Estimated by a model fitted to DFT

monoclinic HfO2, W substituting for Hf paired with an extra, interstitial Cu atom by ML-predicted HSE06 => binding energy evaluated at the host's own trapped hole's level -1.19 eV